Values estimated by a neural network (not simulated directly).

| Formula | Space group | System | Functional | Result |
|---|---|---|---|---|
| Ba5Lu3O9Cl | C2221, #20 | - | ML-r2SCAN | shear elastic modulus 43 GPa |
| Sr6SnNb4O18 | R-3m | - | ML-r2SCAN | electronic dielectric constant 4.5 |
| CsVO5Se | P21, #4 | - | ML-r2SCAN | ΔE_f -1.9 eV atom⁻¹ |
| UGa2O6 | P42/mnm, #136 | (101)-oriented surface | ML-r2SCAN | surface energy 0.9 J m⁻² |